Approximate values from a learned model (not calculations).

formula  symmetry  method  remark  result
amorphous C56Si31N13 at 3.152 g/cm³  -  ML-r2SCAN+rVV10  a learned potential made the glass  formation energy per atom 0.15 eV/atom
Y₄N₂SF₂(10-14) surface  R-3m, rhombohedral  ML-r2SCAN+rVV10  -  vacuum work function 2.20 eV